All results below come from a machine-learned surrogate that estimates what the named method would give; none is a calculation or measurement. Some random noise has been added.

For the binding energy of the added interstitial of vanadium at an interstitial site attached to a cluster of four Sn substituted next to a vacancy in Si (remark: all defects neutral), ML-predicted HSE06 yields 1.6 eV.
The predicted neutral complex binding energy for a defect pair in Si (Fd-3m) with S on the Si sublattice next to an extra C atom between lattice sites, using ML-predicted HSE06, is 2.0 eV.
Density functional theory with ML-predicted HSE06 puts the trapping energy (energy released when the neutral cluster binds one more neutral interstitial) for a vacant site bordered by three Mg in substitutional positions in germanium after capturing the vanadium interstitial at 2.4 eV.
ML-predicted HSE06 puts the total binding energy (neutral cluster relative to all its separate neutral parts, positive if bound) for a complex of one vacancy and one Se and two B on adjoining lattice sites in germanium at about 2.7 eV.
Question: For a pair of adjacent defects in Si (Fd-3m) comprising the F-on-Si substitution and one Zn atom in place of a host Si atom, what is the neutral binding energy (referenced to the two isolated neutral defects, positive if pairing is favoured) in ML-predicted HSE06? Answer: 2.2 eV.
Evaluating the neutral binding energy (referenced to the two isolated neutral defects, positive if pairing is favoured) for a single W interstitial and Mn substituting for Si side by side in SiGe, ordered as zinc blende (the real alloy is random) with ML-predicted HSE06 gives 2.2 eV.
Note that the ML-predicted HSE06 pairing energy (isolated neutral defects minus neutral pair, positive if bound) for the Al_i defect adjacent to the Ti_i defect in Ge is about 1.1 eV.
